Estimated by a model fitted to DFT

monoclinic HfO2, Sr on the Hf sublattice and Al occupying one Hf site side by side by ML-HSE06 -> binding energy (positive if they attract) (Al_Hf(0) + Sr_Hf(0) → Al_Hf–Sr_Hf(0)) 1.73 eV